Surrogate-model predictions

Calculations on Fm-3m Co2MnGe(111) on P42/nmc Nb4O5(201) with estimated r2SCAN+rVV10 yield a work of separation W_sep of 2.85 J m-2.